{"formula": "interface of GaSb₀.₅As₀.₅ with Al₀.₅₆₂₅Ga₀.₄₃₇₅Sb on InP(001)", "xc": "ML-HSE06+SOC", "remark": "this method failed a lab check", "valence band offset Ev(first layer) − Ev(second layer) [eV]": -0.2}
{"formula": "cubic CaS(100) on top of tetragonal CuGaSe₂(101)", "xc": "ML-r2SCAN+rVV10 with HSE06 band edges", "valence band offset Ev(film) − Ev(substrate) [eV]": -0.9}
{"formula": "amorphous Si52Nb40B8", "xc": "ML-DFT (r2SCAN)", "remark": "a learned potential made the glass", "formation energy E_f [eV/atom]": -0.2}
{"formula": "MnCoSe₂", "sg": "P3̄m1", "case": "(011̄1) face", "xc": "ML-DFT (r2SCAN)", "vacuum work function [eV]": 4.7}